Rough figures, taken from calculations and perturbed at random.

For a system consisting of migration of the Si<sub>Cu</sub>–V<sub>Cu</sub> pair in Cu (Fm-3m, #225, fcc), the approximate r²SCAN peak energy of the highest guest-atom jump is about 0.5 eV.
Using approximate HSE, we find that the peak energy of the highest guest-atom jump for Se migration by the vacancy mechanism in MoS2 (P63/mmc, bulk 2H, on S's site, paired with a vacancy of S, charge 0) (remark: At the highest saddle the closed shell isn't the lowest electronic state; If the spin changes on the way, to 2 unpaired electrons, the barrier in r2SCAN could be as low as 2.49 eV; If the spin changes on the way, to 2 unpaired electrons, the barrier in HSE06 could be as low as 2.41 eV) is 2.57 eV.
Approximate HSE puts the peak energy of the highest guest-atom jump for migration of the As<sub>Te</sub>–V<sub>Te</sub> pair in ZnTe (F-43m, #216, zinc-blende, singly positive) at about 1.73 eV.
In the approximate r²SCAN description of migration of the Cu<sub>Ta</sub>–V<sub>Ta</sub> pair in TaN (P-6m2, #187, WC-type) (remark: 2 of the search's elastic bands or relaxations gave no result, which could hide a lower path), the peak energy of the highest guest-atom jump is about 0.88 eV.
Note that the approximate r²SCAN peak energy of the highest guest-atom jump for migration of the Ni<sub>Zn</sub>–V<sub>Zn</sub> pair in ZnS (F-43m, #216, zinc-blende, doubly negative, unpaired electrons: 2) is about 1.0 eV.
For reference, the approximate r²SCAN peak energy of the highest guest-atom jump for migration of the Pd<sub>Co</sub>–V<sub>Co</sub> pair in Co (P6<sub>3</sub>/mmc, #194, hcp) is 0.3 eV.
Approximate HSE puts the peak energy of the highest guest-atom jump for migration of the Y<sub>La</sub>–V<sub>La</sub> pair in La<sub>2</sub>O<sub>3</sub> (P-3m1, #164, hexagonal, triply negative) at about 2.31 eV.
The approximate r²SCAN data give the peak energy of the highest guest-atom jump for migration of the Cu<sub>Nb</sub>–V<sub>Nb</sub> pair in Nb (Im-3m, #229, bcc) as about 1.0 eV.
At the approximate r²SCAN level, the peak energy of the highest guest-atom jump for migration of the Cu<sub>Zn</sub>–V<sub>Zn</sub> pair in ZnSe (F-43m, #216, zinc-blende, triply negative) (remark: The guest and the vacancy have formal charges of one sign, so they may repel, and be kept together only by the definition) is 0.7 eV.
If approximate r²SCAN is used for vacancy-mediated vanadium diffusion on the Ag sublattice in Ag (Fm-3m, #225, fcc), the resulting peak energy of the highest guest-atom jump is 0.57 eV.
